These calculated values have been blurred a little, so none is exact

approximate HSE06 hybrid DFT predicts that Zr substituting for Al paired with an interstitial H atom (Zr_Al–H_i) in wurtzite aluminum nitride has a (-1/0) defect level above the top of the valence band of 4.74 eV.
approximate HSE06 hybrid DFT predicts that Sc substituting for Hf (Sc_Hf) in monoclinic hafnium oxide (remark: the host may rearrange around Sc_Hf(+1)) has a (0/+1) defect level below the bottom of the conduction band of 5.05 eV.
approximate HSE06 hybrid DFT predicts that vanadium substituting for Si paired with the C self-interstitial in 4H-silicon carbide [P63mc, no. 186] has a pairing energy (energy cost of separating the pair) for neutral defects of 2.62 eV.
approximate HSE06 hybrid DFT gives Hf substituting for Zr paired with an O vacancy (Hf_Zr–V_O) in monoclinic zirconia [P21/c, no. 14] a (0/+1) defect level above the top of the valence band of 3.37 eV.